- orthorhombic Mg₂HgSe₃ (space group Cmc2₁), temperature: 300: ML-r²SCAN r2SCAN-BTE orientationally averaged lattice thermal conductivity at 300 K in the isotopically pure limit 1.49 W/mK
- SrAgCuSe2 (space group P-1), at 300 K: ML-r²SCAN phonon thermal conductivity of the isotopically pure crystal 0.63 W/mK
- RbNaSnO3 (space group C2/c): ML-r²SCAN r2SCAN-BTE orientationally averaged lattice thermal conductivity at 300 K in the isotopically pure limit 2.79 W/mK
- orthorhombic Rb₂S₃ (space group Cmc2₁), at T = 300 K: ML-r2SCAN+rVV10 phonon thermal conductivity of the isotopically pure crystal 0.86 W/mK
- orthorhombic Ba₂GeSb₂ (space group Immm), at T = 300 K: ML-r2SCAN+rVV10 phonon thermal conductivity of the isotopically pure crystal 1.37 W/mK
- tetragonal Tl₂In₃SiAsO₁₂ (space group P4₂nm), at T = 300 K: ML-r²SCAN phonon thermal conductivity of the isotopically pure crystal 4.5 W/mK
- monoclinic Rb₂AlCuTe₄MoSe (space group Pm), at T = 300 K: ML-r²SCAN phonon thermal conductivity of the isotopically pure crystal 0.52 W/mK
- monoclinic LiPH₂S₂ (space group C2/m), at T = 300 K: ML-r²SCAN phonon thermal conductivity of the isotopically pure crystal 2.04 W/mK